ML-r²SCAN gives ZrZnIn (space group P63/mmc) a reflectivity for light of wavelength 650 nm of 49 %.
ML-r²SCAN gives HfPdNb4 (space group R3m) a reflectivity for light of wavelength 650 nm of 66 %.
ML-r²SCAN predicts that CaLa3Au8 (space group R3m) has a reflectivity for light of wavelength 650 nm of 64 %.
ML-r²SCAN gives La2CuSn2 (space group C2/m) a reflectivity for light of wavelength 650 nm of 49 %.
ML-r²SCAN predicts that MgAu2In (space group Fm-3m) has a reflectivity for light of wavelength 650 nm of 82 %.
ML-r²SCAN gives Y3Nb3Rh2Zn (space group P-62m) a reflectivity for light of wavelength 650 nm of 60 %.
ML-r²SCAN predicts that BaCa7In17Ag5 (space group I4/mmm) has a reflectivity for light of wavelength 650 nm of 69 %.
ML-r²SCAN predicts that NiRh5Pt6 (space group Immm) has a reflectivity for light of wavelength 650 nm of 79 %.
ML-r²SCAN predicts that ScCPt2Sn2 (space group C2/c) has a reflectivity for light of wavelength 650 nm of 49 %.
ML-r²SCAN gives Ti4PdAu (space group P4/mmm) a reflectivity for light of wavelength 650 nm of 62 %.
ML-r²SCAN gives PtSb2As (space group Pmm2) a reflectivity for light of wavelength 650 nm of 60 %.
ML-r²SCAN gives Ru15O32 (space group Fmmm) a reflectivity for light of wavelength 650 nm of 35 %.
ML-r²SCAN predicts that Ca2Rh5Pt5 (space group Pmmm) has a reflectivity for light of wavelength 650 nm of 70 %.
ML-r²SCAN predicts that Ho2CrRu5B2 (space group Pmma) has a reflectivity for light of wavelength 650 nm of 56 %.
ML-r²SCAN predicts that Zr4LuC2S (space group P-6m2) has a reflectivity for light of wavelength 650 nm of 46 %.
ML-r²SCAN gives Mg2Cu8As (space group P4/mmm) a reflectivity for light of wavelength 650 nm of 75 %.